Predictions of a model fitted to DFT for real and hypothetical materials

According to ML-r2SCAN with hybrid band edges, amorphous B2O3 on monolayer WSe2 (remark: a learned potential made the glass; this method failed a lab check) has an electron barrier of 2.89 eV.

At the ML-r2SCAN+rVV10 level, a SrCaS2(10-17) slab (R-3m, no. 166) (from the bulk band edges) shows an ionization potential of 4.75 eV.

According to ML-DFT-HSE06, CsKAl6Te4N4 (P-421m) has an estimated band gap of 1.86 eV.

At the ML-DFT-r2SCAN level, Si5C2F12 (I4mm, no. 107) shows a formation energy of -2.73 eV/atom.